Machine-learning estimates, not calculations

formula; symmetry; case; theory; migration barrier [eV]
silicon carbide; P63mc; Hf interstitial migration, 4H, q = +1; ML-estimated r2SCAN meta-GGA; 2.16